A fitted model's guesses (not first-principles results)

Calculations on InAlP₂ (110) with an YZn₁₂ overlayer with ML-r2SCAN with HSE06 band edges (remark: this method failed a lab check) yield an electron barrier of 1.0 eV.